Within ML-r²SCAN, the (001) surface of Hf11N12 (P-1) is found to have a meta-GGA (r2SCAN) adsorption energy for *N of 0.22 eV.
The neutral molybdenum vacancy (V_Mo) in MoInNbO7 (P31c) (Mo-rich) was studied in ML-r²SCAN, where its defect formation enthalpy ΔH_f equals 12.02 eV.
amorphous In56Si31Sb13 oxide was studied in ML-r²SCAN (remark: a learned potential made the glass), where its static dielectric constant equals 11.6.
ReSc2GdO7 (R3m) was studied in ML-HSE06, on the structure from r²SCAN, where its high-frequency dielectric constant ε_∞ equals 4.97.
Aluminum substituting for mercury (Al_Hg) in HgMg2S3 (Fdd2) (in the growth that favours it most) was studied in ML-r²SCAN with HSE06 band edges (remark: further charges may be stable), where its defect formation energy at mid-gap equals -0.32 eV.
SrPdSe2O6 (C2/c) was studied in ML-r²SCAN, where its high-frequency dielectric constant ε_∞ equals 3.73.
Within ML-r²SCAN, BiLaO3 (R-3) is found to have a total (electronic + ionic) dielectric constant of 26.2.
Within ML-r²SCAN, SmLuF6 (P321) (remark: 4f levels left out) is found to have a predicted band gap E_g of 7.69 eV.
Within ML-HSE06+SOC, the In0.25Ga0.75Sb–In0.3125Al0.6875As heterointerface on InP(001) (remark: this method failed a lab check) is found to have a VBO (In0.25Ga0.75Sb − In0.3125Al0.6875As) of 1.26 eV.
melt-quenched amorphous indium-germanium-selenium (10 at.% In, 35 at.% Ge and 55 at.% Se) was studied in ML-r²SCAN with HSE06's shift (remark: a learned potential made the glass; this method failed a lab check), where its predicted Tauc optical gap equals 1.17 eV.
AgV/SiO2 was studied in ML-r²SCAN (remark: a learned potential made the glass; this method failed a lab check), where its EWF equals 3.90 eV.
A (010) slab of Bi3PaBa2 (Fddd) was studied in ML-r²SCAN, where its γ_surf equals 0.46 J/m^2.
A (132) slab of Al5Pd4Co10Mn (I4/m) was studied in ML-RPBE, where its RPBE-calculated nitrogen adsorption energy ΔE_N* equals -0.58 eV.
amorphous As44La44Mg12 oxynitride with 28% N was studied in ML-r²SCAN (remark: a learned potential made the glass), where its formation energy E_f equals -2.36 eV per atom.
Within ML-r²SCAN, melt-quenched amorphous nickel-tantalum-tungsten-phosphorus (15 at.% Ni, 12 at.% Ta, 4 at.% W and 69 at.% P) (remark: a learned potential made the glass) is found to have a material density of 6.42 g cm⁻³.
melt-quenched amorphous gallium-germanium-selenium (33 at.% Ga, 9 at.% Ge and 58 at.% Se) was studied in ML-r²SCAN with HSE06's shift (remark: a learned potential made the glass; this method failed a lab check), where its predicted Tauc optical gap equals 1.65 eV.
F on S's site in LiTlPaS3 (Cmcm) was studied in ML-HSE (remark: further charges may be stable), where its ε(0/+) − E_v equals 1.41 eV.
Within ML-HSE, SnK2Sb2TeSe4 (I4/m) is found to have a predicted band gap E_g of 0.96 eV.
The calcium–iridium anti-site defect pair in Ir2CaP2 (R-3m) (charge: 0) was studied in ML-r²SCAN, where its energy required to interchange two atoms on nearby lattice sites equals 4.04 eV.
Within ML-r²SCAN+rVV10, the (11-20) surface of BiMgTeI3 (P3m1) is found to have a γ_surf of 0.34 J/m^2.
Within ML-r²SCAN, Tl3Fe/HfO2, interfacial oxygen 4.5 nm⁻² (remark: a learned potential made the glass) is found to have an unrelaxed interfacial separation energy per unit area of 1.98 J/m^2.
Ca7Na16CdTe16 (P2/m) was studied in ML-HSEsol, where its E_f equals -1.31 eV per atom.
Within ML-r²SCAN+rVV10, C4H20Ge18O2 (P-1) is found to have a predicted band gap E_g of 1.85 eV.
Cc Cu2SnS3(010) on Pnma Sb2S3(101), fit 2 was studied in ML-r²SCAN+rVV10 with HSE06 band edges, where its VBO (Cu2SnS3 − Sb2S3) equals 0.73 eV.